As2Nb2O7 in Pmma, #51, As–Nb antisite pair, charge: 0 / ML-r2SCAN / antisite pair formation energy (nearby sites): 2.10 eV
RuVSi in Ima2, #46, Ru–V antisite pair, charge: 0 / ML-r2SCAN / antisite pair formation energy (nearby sites): 0.72 eV
Bi2Ti in I4/mcm, #140, Ti–Bi antisite pair, charge: 0 / ML-r2SCAN+rVV10 / antisite pair formation energy (nearby sites): 2.85 eV
Ga2Ag3Pt5 in P21, #4, Ga–Pt antisite pair, charge: 0 / ML-r2SCAN / antisite pair formation energy (nearby sites): 1.01 eV
AgHfRb2BF10 in R3, #146, Hf–Rb antisite pair, charge: 0 / ML-r2SCAN / antisite pair formation energy (nearby sites): 4.15 eV
TiTaC2 in R-3m, Ta and Ti on each other's sites, charge: 0 / ML-r2SCAN / antisite pair formation energy (nearby sites): 0.02 eV
Ba2Ge2In in P4/mbm, #127, In–Ge antisite pair, charge: 0 / ML-r2SCAN / antisite pair formation energy (nearby sites): 0.35 eV
Bi6PdIr in R-3, #148, Bi–Ir antisite pair, charge: 0 / ML-r2SCAN / antisite pair formation energy (nearby sites): 2.28 eV